Estimates, from a fitted model

Each compound, then its ML-estimated volume per atom [Å³ per atom]
H10 O32 P8 Rb8 Te1: 14.24
Fe2 K1 O12 P3 Zn1: 12.49
SrMg<sub>0.97</sub>Ba<sub>0.03</sub>SnSe<sub>4</sub>: 28.6
Cl1 N3 Pr6 Se4 (space group Pnma, orthorhombic): 23.6
Ba3 Cu2 O5 S2 Sc2 (space group I4/mmm, tetragonal): 16.73
Be1 Br1 Mg1 P1: 20.2
Ba17 Gd16 O57 Pt4 Zn8: 14.98
Si2O2NI: 18.61
Sr3Fe5Re4H8O24: 11.70
Ba1 Cd1 O12 S2 Sb4: 16.37
Ba2PdRb2(SeO)2 (space group I4/mmm): 26.8
Cl7 Fe1 S1: 26.3
C2 Ce2 Cs2 O12 Si1 Ti1: 15.06
TbIrIn: 21.1
Br2 H2 I4 K2 Zn1: 33.1
Cu1 Dy1 O8 W2: 12.46